At the ML-r2SCAN level, the (001) facet of orthorhombic AlGe3Sm2 in Pnma, No. 62 shows a vacuum work function of 4.0 eV.
At the ML-r²SCAN with HSE06 band edges level, a Ge-for-O substitution (GeO) in rhombohedral CuLaO2 in R-3m, No. 166 (remark: further charges may be stable) shows a (0/−1) charge transition level above the VBM of 2.4 eV.
At the ML-r²SCAN on a learned potential's paths level, Zn vacancy migration in orthorhombic zinc germanium dinitride in Pna21, No. 33 (ion charge: 2, path: the easiest) shows an E_m of 1.2 eV.
According to ML-r²SCAN+rVV10, monolayer palladium disulfide supported on ruthenium dioxide (110) has a rigid work of separation of 0.5 J/m².
According to ML-r²SCAN with HSE06's shift, a-Te74Sb13Se13 (remark: a learned potential made the glass; this method failed a lab check) has an estimated optical band gap E_g from the Tauc plot of 0.5 eV.
At the ML-r²SCAN+rVV10 with HSE06 band edges level, nickel monoaluminide (110)/fluorite-structured barium fluoride (111) shows a Φ_Bn of 2.8 eV.
According to ML-r²SCAN+rVV10, P-3m1 MgI2(0001) on Cmcm TiSi2(010) (remark: this method failed a lab check) has a separation work of 0.5 J/m².
At the ML-r2SCAN level, a-HfSiO4 with a largely disordered Pt3Sr overlayer, with 7 interfacial O atoms per nm² (remark: a learned potential made the glass) shows an unrelaxed work of adhesion of 2.1 J/m².
At the ML-r2SCAN level, a-Ga0.84Y0.16O1.39N0.07 (remark: a learned potential made the glass) shows a ΔE_f of -2.4 eV atom⁻¹.
At the ML-r2SCAN level, Hf2CoTc in Fm-3m shows a bulk modulus K of 174 GPa.
According to ML-r2SCAN, PuTiO4 in P1 (remark: without LO-TO splitting) has a highest optical phonon frequency at Γ of 740 cm^-1.
At the ML-r²SCAN+rVV10 on a learned potential's paths level, Hg_i migration in cubic ordered Mg0.75Hg0.25Se in P-43m, No. 215 (ion charge: 2, path: the easiest) shows an E_m of 0.6 eV.
At the ML-r2SCAN level, rhombohedral BCa2Pt6 in R3, No. 146 shows an ω_p of 3.4 eV.
According to ML-r2SCAN, a-SiO2-La2O3-TiO2 (molar ratio 82.7:11.7:5.6) (remark: a learned potential made the glass) has a ΔE_f of -3.1 eV atom⁻¹.
At the ML-HSE06+SOC level, the CdSSe (87.5% Se)/indium arsenide heterojunction (substrate: ZnTe(001)) (remark: this method failed a lab check) shows a conduction band step from CdS0.125Se0.875 to InAs of -0.3 eV.
At the ML-HSE06+SOC level, the HgZnTe (37.5% Hg)/MgS0.0625Se0.375Te0.5625 heterojunction (substrate: CdSe0.75Te0.25(001)) (remark: this method failed a lab check) shows a conduction band step from Hg0.375Zn0.625Te to MgS0.0625Se0.375Te0.5625 of 0.8 eV.